Estimated by a model fitted to DFT

α-Al2O3, nearest-neighbour configuration of interstitial H and Be on the Al sublattice by ML-estimated HSE06 -> association energy for Be_Al(0) + H_i(+1) → Be_Al–H_i(+1) 0.68 eV